Estimates, from a fitted model

ML-estimated formation enthalpy [eV per atom]
SrNb4Cr6Zn3O23 = -2.56
Cs2LiNdCl6 = -2.49
Cr5Mo = 0.05
FeHf (Pm-3m) = -0.29
NaAlS2 (Fm-3m, no. 225) = -1.47
TaAlBr8 = -1.14
Co2CuGe = -0.10
RuB4 = -0.22